Estimates for ideal, clean interfaces

cubic CoO (100)/tetragonal Bi2O2Te (112) was studied in ML-estimated r2SCAN+rVV10, where its W_sep equals 0.7 J m-2.

Within ML-estimated r2SCAN+rVV10, B27-TiB (001)/cubic YbHg (111) is found to have a W_sep of 2.5 J m-2.